ML-r2SCAN+rVV10 gives monolayer MoSe2 on VTe2 a unrelaxed work of separation of 0.30 J/m².